Properties predicted by machine learning for materials that may not exist (not simulated directly).

intermetallic YCuIn4 (Cmcm), (011) slab / ML-DFT-r2SCAN / surface energy 0.74 J/m²
MoAs (P63/m), (0001) surface / ML-DFT-r2SCAN / surface energy 1.41 J/m²
KNa2PO4 (C2), (11-1) surface / ML-DFT-r2SCAN / surface energy 0.46 J/m²
intermetallic Sm5K3 (I4/mcm), (100) slab / ML-DFT-r2SCAN / surface energy 0.41 J/m²
intermetallic Ni18ZnGa11Al6 (Pm), (001) slab / ML-DFT-r2SCAN / surface energy 1.57 J/m²
langbeinite-type K2Mg2Be3F12, (100) slab / ML-DFT-r2SCAN / surface energy 0.58 J/m²
intermetallic Mn3V18Mo2Ru (P-3m1), (11-20) slab / ML-r²SCAN+rVV10 / surface energy 2.97 J/m²
gadolinium chromium oxide GdCr7O12 (P3), (2-1-11) slab / ML-r²SCAN+U / surface energy 1.69 J/m²
intermetallic MnNbCo6 (Amm2), (001) slab / ML-DFT-r2SCAN / surface energy 2.36 J/m²
LiY5Zr2(AsO4)8 (I-42m), (001) slab / ML-DFT-r2SCAN / surface energy 0.99 J/m²
mercury thallium bromide Hg2TlBr (Cmcm), (111) slab / ML-r²SCAN+rVV10 / surface energy 0.33 J/m²
Er3HfTi3Si10 (Imma), (211) surface / ML-DFT-r2SCAN / surface energy 1.60 J/m²
CdZnSeS (P2), (001) surface / ML-DFT-r2SCAN / surface energy 0.46 J/m²
cubic perovskite KPaO3, (111) slab / ML-DFT-r2SCAN / surface energy 1.08 J/m²
Ce10Mn2Si3O30 (P2_1), (101) slab / ML-DFT-r2SCAN / surface energy 0.97 J/m²
ordered InTe0.5S2.5 (P-3m1), (20-21) slab / ML-r²SCAN+rVV10 / surface energy 0.32 J/m²